Machine-learning estimates for possibly hypothetical materials (not calculations):

Tl2Hf2O5 (P-1), (10-2) surface, from the bulk band edges
functional: ML-r2SCAN
CBM depth below vacuum: 2.71 eV